A fitted model's guesses:

[ML-r²SCAN+U and HSE06] Hg9Ge3S7O2F20 in Cc: low-frequency dielectric constant = 11